ML estimates for real and hypothetical materials (not first-principles results)

* Li$_4$ZnSi$_2$O$_7$ (space group Cc): ML-HSE predicted bandgap energy 6.2 eV
* HgInCr$_4$S$_8$ (space group F$\bar{4}$3m): ML-HSE predicted bandgap energy 0.0 eV
* La$_3$ScSe$_6$ (space group R$\bar{3}$): ML-HSE predicted bandgap energy 3.0 eV
* Sr$_6$Se$_2$PS (space group P2$_1$/c): ML-HSE predicted bandgap energy 0.0 eV
* Ba$_{16}$CuHf$_7$O$_{32}$ (space group P2/m): ML-PBE0 predicted bandgap energy 2.6 eV
* Zn$_{16}$Ti$_7$GeO$_{32}$ (space group C2/m): ML-HSE predicted bandgap energy 3.6 eV
* Mg$_2$Pt$_4$Ga$_3$ (space group Cmce): ML-HSE predicted bandgap energy 0.0 eV
* Sr$_3$CdAg$_2$F$_{10}$ (space group P4$_1$): ML-HSE predicted bandgap energy 3.9 eV
* ordered BaTe$_{0.2}$Se$_{0.8}$ (space group R$\bar{3}$m): ML-HSE predicted bandgap energy 2.3 eV
* Cs$_2$RbTa$_3$Ag$_6$S$_{12}$ (space group Ama2): ML-HSE predicted bandgap energy 3.1 eV
* BaScTe$_5$S$_2$ (space group P2$_1$2$_1$2): ML-GW (G₀W₀@r2SCAN) predicted bandgap energy 0.7 eV
* In2Ga3AlAs6 (space group Cc): ML-HSE predicted bandgap energy 1.3 eV
* NaTlSi$_3$O$_8$ (space group R3): ML-HSE predicted bandgap energy 4.0 eV
* (H$_3$O)BrO$_3$ (space group R3): ML-HSE predicted bandgap energy 5.3 eV
* Ga$_2$TeF$_4$ (space group C2/c): ML-HSE predicted bandgap energy 2.1 eV
* Li7Ce2Nd3Ge3O18 (space group Pbcn): ML-DD-RSH-CAM with spin-orbit coupling (remark: 4f levels left out) predicted bandgap energy 5.6 eV